Predictions of a model fitted to DFT

We ran ML-r2SCAN meta-GGA on CsAlSiSe$_4$ in Pna2$_1$ and found that its maximum clamped-film piezoelectric constant e$_{31}$,f is 0.159 C/m2.

When SrSn$_2$S$_3$ in Pmc2$_1$ is calculated with ML-HSE06 hybrid DFT, the predicted E$_g$ (with SOC) is 1.07 eV.